Estimated by a model fitted to DFT

1. film of tetragonal Ti3Ge(101) on orthorhombic MgTi2O5(001): surrogate r2SCAN+rVV10 (remark: this method failed a lab check: work of separation) work of separation 2.88 J m⁻²
2. film of face-centered cubic Pd(110) on GdFeO3-type SrRuO3(100): surrogate r2SCAN+rVV10 work of separation 2.45 J m⁻²
3. Cu(001) on Ti-ended Ti3SiC2(0001) (312 MAX structure): surrogate r2SCAN+rVV10 (remark: this method has passed no lab check, and failed one on pairs that react) work of separation 4.29 J m⁻²
4. film of cubic SrMg(110) on tetragonal NbP(103): surrogate r2SCAN+rVV10 work of separation 2.08 J m⁻²
5. film of NaCl-type LiI(100) on tetragonal LaCuOS(102): surrogate r2SCAN+rVV10 work of separation 0.45 J m⁻²
6. P42/mnm Ti2N(111) on Cmcm Hf3AlN(001): surrogate r2SCAN+rVV10 work of separation 3.67 J m⁻²
7. Pm-3m TmMg(100) on R-3m RbSmO2(10-14): surrogate r2SCAN+rVV10 (remark: this method failed a lab check: work of separation) work of separation 1.6 J m⁻²
8. I-4 Ni3P(100) on Fm-3m BaS(100): surrogate r2SCAN+rVV10 (remark: this method failed a lab check: work of separation) work of separation 1.4 J m⁻²
9. film of cubic CdS(100) on tetragonal CdSnAs2(100): surrogate r2SCAN+rVV10 work of separation 0.95 J m⁻²
10. film of B1 ThSe(100) on orthorhombic MoGe2(001): surrogate r2SCAN+rVV10 work of separation 2.18 J m⁻²
11. film of 3R-CuCrO2(1-102) on cubic AlAs(110): surrogate r2SCAN+rVV10 work of separation 0.91 J m⁻²
12. Pt3Sn(111) on C-ended WC(0001) (tungsten carbide structure): surrogate r2SCAN+rVV10 (remark: this method has passed no lab check, and failed one on pairs that react) work of separation 4.14 J m⁻²
13. film of NaCl-type GdSb(100) on cubic MgAu(100): surrogate r2SCAN+rVV10 work of separation 1.57 J m⁻²
14. P-4m2 Ga2AsP(112) [zincblende (110)] on Fddd Ag2SO4(011): surrogate r2SCAN+rVV10 work of separation 1.29 J m⁻²
15. I41/amd Sn(110) on C2/m Sr2Ru3O10(100): surrogate r2SCAN+rVV10 work of separation 1.68 J m⁻²
16. film of monoclinic In2Ge2O7(110) on M'-type GdTaO4(010): surrogate r2SCAN+rVV10 work of separation 2.23 J m⁻²